NiSc/amorphous Al2O3 interface, with 7 interfacial O atoms per nm² / ML-r²SCAN (remark: a learned potential made the glass; this method failed a lab check) / eWF 3.5 eV